Machine-learning estimates, not calculations

According to ML-predicted DFT-HSE06, the Zn–vacancy complex (Zn_Ge–V_Ge) in alpha-quartz GeO2 (P3_121, #152) has a binding energy (positive if they attract) (Zn_Ge(0) + v_Ge(0) → Zn_Ge–v_Ge(0)) of 2.31 eV.
At the surrogate DFT-HSE06 level, interstitial Co next to interstitial O in diamond cubic Si (Fd-3m) shows a binding energy (positive if they attract) (between neutral defects) of 0.39 eV.